Estimated by a model fitted to DFT

| Compound | Symmetry | Case | Theory | Result |
|---|---|---|---|---|
| SiC | P63mc | Hf migration by the interstitial mechanism, 4H, charge +1 | ML-predicted hybrid DFT (HSE06) | migration barrier 2.3 eV |
| monoclinic hafnium dioxide | P2<sub>1</sub>/c, #14 | Nb-Na pair (Nb<sub>Hf</sub>–Na<sub>i</sub>) | ML-hybrid DFT (HSE06) | pair binding energy ((Nb<sub>Hf</sub>-Na<sub>i</sub>)<sup>-</sup> from Nb<sub>Hf</sub><sup>-</sup> + Na<sub>i</sub><sup>0</sup>, positive if bound) 0.4 eV |
| wurtzite aluminium nitride | - | Mo incorporated on the Al sublattice complexed with an interstitial vanadium atom | ML-predicted hybrid DFT (HSE06) | pair binding energy (E<sub>F</sub> at midgap, positive if bound) 0.69 eV |